Approximate values: calculated results with some random noise added.

For P on C's site next to Ti on Si's site in 4H-SiC (P63mc), the pairing energy (positive = bound) for neutral defects at the approximate HSE06 level of theory is about 1.34 eV.
Approximate HSE06 barrier to long-range migration in three dimensions for S hopping between interstitial positions in bixbyite In2O3 (Ia-3, q=+2): 1.25 eV.
The conduction-band offset (film minus the substrate) that approximate r²SCAN+rVV10 with HSE06 band edges assigns to cubic ZnGa2O4(110) covered by orthorhombic ZnSb(010) is 0.23 eV.
For orthorhombic Ag3Sn(100)/hexagonal MoTe2(0001) (remark: this method failed a lab check: a barrier's change between two metals on one substrate), approximate r²SCAN+rVV10 with HSE06 band edges gives the hole injection barrier as 0.68 eV.
Note that the approximate dielectric-dependent hybrid+SOC valence-band offset (first layer minus the second layer) for a β-Al0.75In0.25GaO3/β-Al0.5Ga1.5O3 heterostructure on β-Al0.5Ga1.5O3(010) (remark: this method failed a lab check: barrier for holes) is 0.19 eV.
The approximate r²SCAN+rVV10 with HSE06 band edges prediction for the conduction-band offset (film minus the substrate) of Fm-3m PbSe(110) on R-3m RbDyS2(10-14) (remark: 4f levels left out) is about -1.75 eV.
The entry for an interstitial F atom at the Si0.5Ge0.5-on-Si(001) interface (0.84×10¹⁴ atoms/cm²) (remark: the alloy is an ordered stand-in) records the approximate r²SCAN segregation energy E_seg from the Si0.5Ge0.5 interior as 0.04 eV.
Result for Zn substituting for Al or Ga at the AlN/GaN(0001) interface (2.85×10¹⁴ atoms/cm²), approximate HSE06 level, energy of partitioning from GaN into AlN: about 0.14 eV.
At the approximate HSE06 level, the pairing energy (positive = bound) for Fermi energy at mid-gap for a vacancy of O next to a vacancy of Zr in monoclinic ZrO2 (P21/c) (remark: v_Zr can rearrange into a lower defect) is about 3.56 eV.
Approximate r²SCAN+rVV10 with HSE06 band edges conduction-band offset (top layer minus the bottom layer) for 1L-InSe/1L-WSeS: 0.23 eV.
The predicted energy at the As site in the second atomic layer of Al0.5Ga0.5As relative to the main interface site for Se in place of As at the interface of Al0.5Ga0.5As on GaAs(001) (1.56×10¹⁴ per cm²), using approximate r²SCAN, is 0.01 eV.
The entry for Sn hopping between interstitial positions in 3C-SiC (F-43m, q=+4) records the approximate r²SCAN barrier to long-range migration in three dimensions as 4.26 eV.
The value we adopt for the approximate r²SCAN+rVV10 with HSE06 band edges valence-band offset (bottom layer minus the top layer) of 1L-PbO/1L-LaOCl (remark: this method failed a lab check: barrier for holes) is about -2.6 eV.
